{"compound": "AuBa2Zn5", "space_group": "No. 38", "method": "ML-r2SCAN meta-GGA", "predicted E_gap [eV]": 0.00}
{"compound": "InMoV6", "space_group": "No. 166", "method": "ML-r2SCAN meta-GGA", "predicted E_gap [eV]": 0.00}